Values estimated by a neural network for real and hypothetical materials (not first-principles results)

IrAu$_2$Zn$_5$ (P4/mmm) was studied in ML-r2SCAN meta-GGA, where its bulk modulus equals 145 GPa.
the In(101)/zircon-structured ScPO$_4$(100) interface was studied in ML-r²SCAN+rVV10 (remark: this method failed a lab check), where its work of separation equals 0.41 J/m².
TaSeO$_5$ (P1) was studied in ML-r²SCAN+rVV10 (remark: without LO-TO splitting), where its highest zone-center phonon frequency equals 1007 cm⁻¹.
PtTe$_2$ monolayer contacted by CuZn(110) was studied in ML-r²SCAN+rVV10, where its unrelaxed work of separation equals 0.96 J/m².
Within ML-r²SCAN+rVV10 with HSE06 band edges, antisite Li on the Ba sublattice ($\mathrm{Li_{Ba}}$) in BaYLiSe$_3$ (Cmcm) (remark: further charges may be stable) is found to have a transition level above valence band (0/-1) of 0.25 eV.
Within an ML model of a learned potential, amorphous silicon yttrium oxynitride (Si$_{0.54}$Y$_{0.46}$O$_{1.118}$N$_{0.435}$) is found to have a density of 3.97 g/cm³.
Within ML-r²SCAN+rVV10, C$_6$H$_9$N$_3$O$_5$S (Cc) is found to have a mean lattice thermal conductivity with one isotope of each element at 300 K by the Boltzmann equation in r2SCAN of 1.34 W/(m K).
SnPO (P2$_1$/c) was studied in ML-r2SCAN meta-GGA (remark: without LO-TO splitting), where its highest zone-center phonon frequency equals 700 cm⁻¹.
Within ML-r2SCAN meta-GGA, Mn in Au at 600 K is found to have a free energy of segregation to grain boundaries of -0.05 eV.
Cs$_4$In$_3$AlGe$_2$P$_8$ (P31m) was studied in ML-HSE06 hybrid DFT, where its predicted band gap equals 1.17 eV.
Within ML-r²SCAN+rVV10, amorphous Ge$_{0.45}$Ga$_{0.35}$Sn$_{0.2}$O$_{1.82}$ (remark: a learned potential made the glass) is found to have a formation energy of -1.78 eV/atom.
Within ML-r2SCAN meta-GGA, the interface between largely disordered RuSc and a-ZrO$_2$ (remark: a learned potential made the glass; this method failed a lab check) is found to have an effective work function of 3.57 eV.
Within ML-r2SCAN meta-GGA, Ni$_5$Al$_2$Si (Pbam) is found to have a bulk modulus of 198 GPa.
amorphous Sr$_{0.36}$Si$_{0.27}$Al$_{0.22}$Ta$_{0.15}$O$_{1.6}$ was studied in ML-HSE06 hybrid DFT (remark: a learned potential made the glass), where its predicted gap with tail states equals 5.30 eV.
amorphous Zn$_{0.57}$Zr$_{0.27}$In$_{0.16}$O$_{1.35}$ was studied in ML-r2SCAN meta-GGA (remark: a learned potential made the glass), where its static dielectric constant equals 17.1.
Within ML-r2SCAN meta-GGA, Ca$_2$AlTaO$_6$ (R-3m) (remark: without LO-TO splitting) is found to have a highest zone-center phonon frequency of 889 cm⁻¹.
Within ML-r2SCAN meta-GGA, the (211) surface of VTi3 (Pm-3n) is found to have a work function of 3.71 eV.
the (011) YAgSe$_2$ surface (P2$_1$2$_1$2$_1$) (from the bulk band edges) was studied in ML-r2SCAN meta-GGA, where its ionization potential equals 5.59 eV.
Within ML-r²SCAN with hybrid band edges, amorphous Ti0.8Zn0.2O1.8 on GaAs (remark: a learned potential made the glass; this method failed a lab check) is found to have an electron barrier of 0.76 eV.
Within ML-r²SCAN+rVV10 with HSE06 band edges, a film of Y$_3$Al$_5$O$_{12}$(110) [Ia-3d] on InSb(100) [F-43m], fit 2 is found to have a valence offset (film less substrate) of -3.82 eV.
A dilute Cr solute in Sn (I41/amd) was studied in ML-r2SCAN meta-GGA, where its heat of solution from its element equals 0.97 eV.
Ba$_2$LaGeSe$_5$ (P2$_1$/c) was studied in ML-r²SCAN+rVV10, where its predicted band gap equals 1.27 eV.
Within ML-HSE06 hybrid DFT, a substitutional N impurity at the O site ($\mathrm{N_{O}}$) in MgSe$_2$O$_5$ (Pbcn) (remark: further charges may be stable) is found to have a transition level above valence band (+1/0) of 0.45 eV.
LaS(100) [Fm-3m]/SrMg(111) [Pm-3m] was studied in ML-r²SCAN+rVV10 (remark: this method failed a lab check), where its work of separation equals 0.95 J/m².
amorphous In62Ge24Pt14 oxide was studied in ML-r²SCAN+rVV10 (remark: a learned potential made the glass), where its formation energy equals -1.78 eV/atom.
BaSrSbAsPt$_2$ (P-6m2) was studied in ML-r²SCAN+rVV10, where its shear modulus equals 30.9 GPa.
Within ML-r2SCAN meta-GGA, Nb$_6$GeC$_4$As (P-6m2) is found to have a shear modulus of 129 GPa.
Within ML-DFT (PBEsol), the (100) Li$_3$Fe$_3$Te$_2$O$_{12}$ surface (Ia-3d) is found to have a surface energy of 1.17 J/m².
Within ML-r²SCAN+U+rVV10 and HSE06, KCrCl$_3$ (C2/c) is found to have an electronic permittivity of 2.83.
Within ML-r2SCAN meta-GGA, LaPb3 on β-Ga2O3(001) is found to have an interface energy of -1.41 J/m².
Within ML-r²SCAN with HSE06's shift, amorphous Y37Zr29Ti25Hf9 oxide (remark: a learned potential made the glass; this method failed a lab check) is found to have a predicted Tauc gap of 4.50 eV.
The (0001) surface of Cs4Se3 (P63/m) was studied in ML-r2SCAN meta-GGA, where its surface energy equals 0.17 J/m².